* a-(ZrO$_{2}$)$_{0.56}$(TiO$_{2}$)$_{0.15}$(BaO)$_{0.15}$(GeO$_{2}$)$_{0.14}$: ML-r2SCAN+rVV10 (remark: a learned potential made the glass) ΔE$_{form}$ -3.31 eV atom⁻¹
* a-(Ta$_{2}$O$_{5}$)$_{0.326}$(TeO$_{2}$)$_{0.519}$(Nb$_{2}$O$_{5}$)$_{0.089}$(Bi$_{2}$O$_{3}$)$_{0.067}$: ML-r2SCAN+rVV10 (remark: a learned potential made the glass) ΔE$_{form}$ -2.27 eV atom⁻¹
* a-Si$_{0.61}$B$_{0.29}$Y$_{0.1}$O$_{0.49}$N$_{0.88}$: ML-r2SCAN+rVV10 (remark: a learned potential made the glass) ΔE$_{form}$ -1.71 eV atom⁻¹
* a-(SiO$_{2}$)$_{0.974}$(Y$_{2}$O$_{3}$)$_{0.026}$: ML-r2SCAN+rVV10 (remark: a learned potential made the glass) ΔE$_{form}$ -3.01 eV atom⁻¹